# Predictions of a model fitted to DFT for materials that may not exist (not first-principles results)

ML-DFT (r2SCAN) run on PrPa2O6 (space group Immm) finished: total solar absorptance of an opaque surface = 81 %
ML-DFT (r2SCAN) run on Ba4Ca2In9Sn6 (space group P6/mmm) finished: total solar absorptance of an opaque surface = 37 %
ML-DFT (r2SCAN) run on orthorhombic Ti5NiSb2 (space group #62) finished: total solar absorptance of an opaque surface = 46 %
ML-r2SCAN+rVV10 run on hexagonal Ni3GeTe6 (space group #194) finished: total solar absorptance of an opaque surface = 35 %
ML-DFT (r2SCAN) run on monoclinic Sr6La12ZnIn2Ga3 (space group #4) finished: total solar absorptance of an opaque surface = 39 %
ML-DFT (r2SCAN) run on orthorhombic Sr2FeCu (space group #38) finished: total solar absorptance of an opaque surface = 46 %
ML-r2SCAN+U run on trigonal Sn2AsO6 (space group #162) finished: total solar absorptance of an opaque surface = 75 %
ML-DFT (r2SCAN) run on trigonal Y2Pt4AuAs3 (space group #156) finished: total solar absorptance of an opaque surface = 47 %
ML-DFT (r2SCAN) run on TaNi4Zn (space group F-43m) finished: total solar absorptance of an opaque surface = 38 %
ML-DFT (r2SCAN) run on orthorhombic CaAg5Ga2 (space group #71) finished: total solar absorptance of an opaque surface = 23 %
ML-DFT (r2SCAN) run on Tm3Ru2Sn (space group P4/mmm) finished: total solar absorptance of an opaque surface = 43 %
ML-DFT (r2SCAN) run on monoclinic NbRuRhAl (space group #12) finished: total solar absorptance of an opaque surface = 45 %
ML-DFT (r2SCAN) run on tetragonal ScMnRu2C (space group #123) finished: total solar absorptance of an opaque surface = 48 %
ML-DFT (r2SCAN) run on trigonal In12Sb2O (space group #156) finished: total solar absorptance of an opaque surface = 23 %
ML-DFT (r2SCAN) run on cubic Au2PdSn (space group #216) finished: total solar absorptance of an opaque surface = 28 %
ML-DFT (r2SCAN) run on orthorhombic ScHf5Cu6 (space group #65) finished: total solar absorptance of an opaque surface = 43 %
ML-DFT (r2SCAN) run on tetragonal BaCoRh2 (space group #123) finished: total solar absorptance of an opaque surface = 42 %
ML-DFT (r2SCAN) run on orthorhombic Ir4CuIn4 (space group #44) finished: total solar absorptance of an opaque surface = 41 %
ML-DFT (r2SCAN) run on tetragonal ZrCuMnRu (space group #99) finished: total solar absorptance of an opaque surface = 44 %
ML-r2SCAN+rVV10 run on hexagonal Sn3HgTe2SeS (space group #189) finished: total solar absorptance of an opaque surface = 45 %
ML-DFT (r2SCAN) run on ScNiRhZn (space group F-43m) finished: total solar absorptance of an opaque surface = 40 %
ML-DFT (r2SCAN) run on tetragonal LaCoFeC2 (space group #119) finished: total solar absorptance of an opaque surface = 46 %
ML-DFT (r2SCAN) run on monoclinic Cu2ScGe2 (space group #15) finished: total solar absorptance of an opaque surface = 42 %
ML-DFT (r2SCAN) run on tetragonal Zr2MoNi (space group #123) finished: total solar absorptance of an opaque surface = 37 %
ML-DFT (r2SCAN) run on trigonal Y3Sc7Ta2As3O9 (space group #163) finished: total solar absorptance of an opaque surface = 63 %
ML-DFT (r2SCAN) run on monoclinic BaSr4Pd (space group #15) finished: total solar absorptance of an opaque surface = 39 %
ML-DFT (r2SCAN) run on ThC (space group Fm-3m) finished: total solar absorptance of an opaque surface = 56 %
ML-DFT (r2SCAN) run on rhombohedral BaLa2Ir (space group #166) finished: total solar absorptance of an opaque surface = 46 %
ML-DFT (r2SCAN) run on tetragonal YFe2AlSi (space group #129) finished: total solar absorptance of an opaque surface = 44 %
ML-r2SCAN+rVV10 run on tetragonal MgFeBi2 (space group #129) finished: total solar absorptance of an opaque surface = 36 %
ML-DFT (r2SCAN) run on Nd12Y6Nb2Te15Mo (space group P4mm) finished: total solar absorptance of an opaque surface = 56 %
ML-DFT (r2SCAN) run on Ho2RhMn (space group P21/m) finished: total solar absorptance of an opaque surface = 44 %